Estimates for ideal, clean interfaces

Formula  Functional  Ideal work of separation (W_sep) [J m⁻²]
NbO(100) [Pm3̄m]/TiSi₂(010) [Fddd] junction  ML-estimated r²SCAN+rVV10  3.2
P6/mmm NbB2(11-20) on Pm-3m ScPt3(111)  ML-estimated r²SCAN+rVV10  4.2